Neural-network predictions for known or invented materials (not calculations).

Compound, Space group, Case, Theory, Remark, Result
Td-WTe2/1L-BiOI, -, -, ML-r2SCAN+rVV10 with HSE06 band edges, this method failed a lab check, Φ_Bn -0.10 eV
Co12Si2GeSe24, #84, -, ML-DFT-r2SCAN, without LO-TO splitting, highest phonon wavenumber at q = 0 (without LO–TO splitting) 399 cm^-1
TiGeO4, #65, Mg atom occupying a Ti lattice site, "an ML model of the study of a defect (r2SCAN, against HSE06's band edges)", further charges may be stable, "energy of formation of the defect with the Fermi energy at the gap centre, in the growth limit that favours it 1.54 eV"
a-In-Sn-Al-Ga-O (cation ratio In:Sn:Al:Ga = 45:25:22:8), -, -, ML-r2SCAN+rVV10, a learned potential made the glass, ΔE_form -2.08 eV atom⁻¹
Nb(100) (Im-3m)/Ta2S5(100) (C2/c) interface, -, -, ML-r2SCAN+rVV10, this method failed a lab check, ideal work of separation 3.03 J/m²
"CuAlO2(11-20) (R-3m) with a GaN(10-10) (P63mc) overlayer, lattice match 2", -, -, ML-r2SCAN+rVV10 with HSE06 band edges, -, VBM of GaN relative to CuAlO2 -0.62 eV
crystalline Pt3Ru electrode on a-HfO2, -, -, ML-DFT-r2SCAN, a learned potential made the glass, W_sep (unrelaxed) 1.47 J/m²
Y2SnTe4, C2/m, at 300 K, ML-r2SCAN+rVV10, -, isotopically pure lattice thermal conductivity 1.13 W/mK
Pbca PdSe2(001) on P-3m1 La2O3(0001), -, -, ML-r2SCAN+rVV10, this method failed a lab check, ideal work of separation 0.44 J/m²
VPd3/Ge(110) interface, -, -, ML-DFT-r2SCAN, -, interface energy per unit area -0.13 J/m²
YHfNbO6, #19, -, ML-DFT-HSE06, -, predicted band gap 5.36 eV
(010)-oriented Mg2MoO4 surface, #61, from the bulk band edges, ML-r2SCAN+U, -, IP 4.86 eV
SnO2, #60, "H interstitial, in the growth environment that most promotes this defect", ML-r2SCAN with HSE06 band edges, further charges may be stable, energy of defect formation with the Fermi level at the gap centre -0.76 eV
amorphous Al52B48 oxynitride with 38% N, -, -, ML-DFT-r2SCAN, a learned potential made the glass, ε_s 7.20
a-Zr35.2La3.1O35.2N26.5, -, -, ML-DFT-r2SCAN, a learned potential made the glass, ε_s 28.9
(11-20)-oriented ordered MnMo2Ge0.5Si0.5 surface, #166, -, an ML model of the study of adsorption in HSE06+D4 (starting from r2SCAN+D4's structures), -, ΔE_ads(CO) at the HSE06-D4 level -2.19 eV
La4NiSi8, #25, -, ML-r2SCAN+rVV10, -, predicted band gap 0.00 eV
Ni5As4, I4/m, -, ML-DFT-r2SCAN, -, ω_p 4.09 eV
Li4Rh8SbS3, #221, "neutral missing Sb atom, antimony-rich environment", ML-r2SCAN+rVV10, -, E_form 3.64 eV
Ca6Y3Cu2Ag4, #127, -, ML-DFT-r2SCAN, -, ω_p 2.49 eV
Na2NiAg2In3, P-4m2, (112) surface, ML-DFT-r2SCAN, -, workfunction 3.43 eV
NaBiO3(0001) (R-3) with a K2O(110) (Fm-3m) overlayer, -, -, ML-r2SCAN+rVV10 with HSE06 band edges, -, VBM of K2O relative to NaBiO3 2.38 eV
AlSn electrode on a-ZrO2, -, -, ML-DFT-r2SCAN, a learned potential made the glass, W_sep (unrelaxed) 1.61 J/m²
a-In-Ga-Sn-Hf-O (cation ratio In:Ga:Sn:Hf = 56:20:17:7), -, -, ML-r2SCAN+rVV10, a learned potential made the glass, density (d) 6.77 g/cc